# Learned estimates of DFT results for known or invented materials (not calculations)

| Formula | Symmetry | Functional | Electron band mass [m₀] |
|---|---|---|---|
| Al₅AgAs₃PSeS₅ | Pmm2 | ML-r2SCAN+rVV10 | 0.45 |
| Cu₂CrTaO₆ | Fm-3m | ML-r2SCAN+U | 0.88 |